# ML estimates for known or invented materials

formula  space group  system  method  formation enthalpy [eV]
cubic Ti4Ir4Ba3K5O24  P-43m  neutral missing O atom, oxygen-rich environment  ML-DFT-r2SCAN  1.24
AgMg2GaSe4  Cm  neutral Ag vacancy, Ag-rich  ML-r²SCAN+rVV10  0.46
tetragonal magnesium mercury zinc sulfide (Mg2HgZn2S5)  I-4m2  neutral missing S atom, sulfur-rich environment  ML-DFT-HSE06  2.08
tetragonal TlFeAs2O8  I-4m2  neutral missing O atom, oxygen-rich environment  ML-r²SCAN+U  1.77
rhombohedral barium hexafluorostannate  R-3m  neutral missing Ba atom, barium-rich environment  ML-DFT-r2SCAN  16.23
In2Si2O7  P21/m  neutral Si vacancy, Si-rich  ML-DFT-r2SCAN  13.63
tetragonal iron tantalum niobium oxide (FeTaNbO6)  P-4  neutral missing O atom, oxygen-rich environment  ML-r²SCAN+U  5.95
orthorhombic dysprosium chromium boride (DyCrB4)  Pbam  neutral missing Cr atom, chromium-rich environment  ML-DFT-r2SCAN  3.65
hexagonal Cu3GeTe2  P6_3/mmc  neutral missing Ge atom, germanium-rich environment  ML-DFT-r2SCAN  0.25
hexagonal tantalum aluminum carbide (Ta12Al3C8)  P6_3/mcm  neutral missing Al atom, aluminum-rich environment  ML-DFT-r2SCAN  2.35
orthorhombic Mg3Ga6Al intermetallic  Immm  neutral missing Al atom, aluminum-rich environment  ML-DFT-r2SCAN  0.25
tetragonal Mg5Ag4Ga4 intermetallic  I4/m  neutral missing Mg atom, magnesium-rich environment  ML-DFT-r2SCAN  0.78
NaPO3  P-1  neutral O vacancy, O-rich  ML-DFT-r2SCAN  4.21
trigonal calcium sodium sulfide (CaNa2S2)  P-3m1  neutral missing S atom, sulfur-rich environment  ML-r²SCAN+rVV10  5.11
rhombohedral BaMn3C4O12  R32  neutral missing O atom, oxygen-rich environment  ML-r²SCAN+U  4.55
monoclinic yttrium aluminum nitride (YAl4N5)  P2_1  neutral missing N atom, nitrogen-rich environment  ML-DFT-r2SCAN  4.44
trigonal Si5O25V6  P-31c  neutral missing O atom, oxygen-rich environment  ML-DFT-r2SCAN  2.50
orthorhombic yttrium indium carbide (Y3InC)  Cmcm  neutral missing C atom, carbon-rich environment  ML-DFT-r2SCAN  1.43
monoclinic Tl3ScBa2Te2Se6  Cm  neutral missing Sc atom, scandium-rich environment  ML-r²SCAN+rVV10  6.27
tetragonal copper aluminum silicide (Cu6AlSi)  P4/mmm  neutral missing Al atom, aluminum-rich environment  ML-DFT-r2SCAN  1.62
triclinic Rb6Be6SbO24As5  P1  neutral missing O atom, oxygen-rich environment  ML-DFT-r2SCAN  2.01
orthorhombic thulium cadmium oxide (Tm4CdO2)  Cmcm  neutral missing O atom, oxygen-rich environment  ML-DFT-r2SCAN  6.61
hexagonal TlPd2Ag3 intermetallic  P6/mmm  neutral missing Pd atom, palladium-rich environment  ML-DFT-r2SCAN  0.77
La6Sc4Mn3N13  Pnma  neutral N vacancy, N-rich  ML-DFT-r2SCAN  1.32
monoclinic lanthanum barium tin oxide (La2BaSnO6)  P2_1/c  neutral missing La atom, lanthanum-rich environment  ML-r²SCAN+U  12.27
monoclinic calcium vanadium oxide (Ca3V4O13)  C2/c  neutral missing vanadium atom, vanadium-rich environment  ML-DFT-r2SCAN  11.63
orthorhombic thallium platinum selenide (Tl2Pt3Se4)  Fmmm  neutral missing Se atom, selenium-rich environment  ML-DFT-r2SCAN  2.22
monoclinic Y6Ge2PZn3  C2/m  neutral missing P atom, phosphorus-rich environment  ML-r²SCAN+rVV10  4.16
orthorhombic rubidium silver tantalum telluride (RbAg2TaTe4)  Ama2  neutral missing Ag atom, silver-rich environment  ML-r²SCAN+rVV10  0.91
monoclinic Sc3Na2Rh intermetallic  C2/m  neutral missing Rh atom, rhodium-rich environment  ML-r²SCAN+rVV10  2.67
orthorhombic CsAu4 intermetallic  Fmmm  neutral missing Au atom, gold-rich environment  ML-DFT-r2SCAN  0.41
hexagonal CaYZn2B3W  P6_3mc  neutral missing B atom, boron-rich environment  ML-DFT-r2SCAN  2.56